Values estimated by a neural network for possibly hypothetical materials

[ML-r2SCAN with HSE06 band edges] Yb on O-terminated diamond(110) (remark: this method failed a lab check): barrier height ΦBn = 3.68 eV
[ML-r2SCAN with HSE06 band edges] Au5Sn on CdSe(0001) (remark: this method failed a lab check): barrier height ΦBn = 0.12 eV
[ML-r2SCAN with HSE06 band edges] Ge(111) contacted by LuB2 (remark: this method failed a lab check): barrier height ΦBn = 0.45 eV
[ML-r2SCAN with HSE06 band edges] LaIr5 on Si(111), with segregated Bi (remark: this method failed a lab check): barrier height ΦBn = 0.49 eV
[ML-r2SCAN with HSE06 band edges] 3C-SiC(001) contacted by Pd (remark: this method failed a lab check): barrier height ΦBn = 0.71 eV
[ML-r2SCAN with HSE06 band edges] Pt3Zn on ZnO(0001) (remark: this method failed a lab check): barrier height ΦBn = 0.65 eV
[ML-r2SCAN with HSE06 band edges] H-terminated diamond(110) contacted by Co (remark: this method failed a lab check): barrier height ΦBn = 4.91 eV
[ML-r2SCAN with HSE06 band edges] AlN(000-1) contacted by NbPtSi (remark: this method failed a lab check): barrier height ΦBn = 2.44 eV
[ML-r2SCAN with HSE06 band edges] Si(111) contacted by Co2Si (remark: this method failed a lab check): barrier height ΦBn = 0.55 eV
[ML-r2SCAN with HSE06 band edges] 4H-SiC(000-1) contacted by RhSi (remark: this method failed a lab check): barrier height ΦBn = 1.47 eV
[ML-r2SCAN with HSE06 band edges] diamond(001) contacted by ScB2 (remark: this method failed a lab check): barrier height ΦBn = 4.09 eV
[ML-r2SCAN with HSE06 band edges] AlGaSb2(110) contacted by Pd3B (remark: this method failed a lab check): barrier height ΦBn = 0.49 eV